# Output of a DFT surrogate for materials that may not exist (not first-principles results)

Calculations on a-As15Ge37Se13Te35 with ML-r2SCAN+rVV10 (remark: a learned potential made the glass) yield an elastic modulus of 26.0 GPa.
With ML-DFT-HSE06, we obtain for V_S in Ba6S5Se [C2/m] (remark: further charges may be stable) an ε(+1/0) − E_v of 2.94 eV.
Calculations on AsBePSi [Cc] (at 300 K) with ML-DFT-r2SCAN yield a lattice thermal conductivity without isotope scattering of 84 W m⁻¹ K⁻¹.
Calculations on double-layer LiInAs2Se6 with ML-r2SCAN+rVV10 (remark: this method failed a lab check) yield a separation energy per unit area of 0.258 J/m2.
With ML-DFT-r2SCAN, we obtain for ScTi5C6 [C2/m] a predicted band gap of 0.00 eV.
Calculations on KNaRhBr6 (potassium sodium rhodium bromide) [P312] with ML-r2SCAN+rVV10 yield a predicted band gap of 0.04 eV.
With ML-DFT-r2SCAN, we obtain for TiN3 (titanium nitride) [P4/mmm] a modulus of elasticity in shear of 60 GPa.
With ML-r2SCAN+rVV10, we obtain for intermetallic Hf2VGa6 [P6/mmm] a modulus of elasticity in shear of 69 GPa.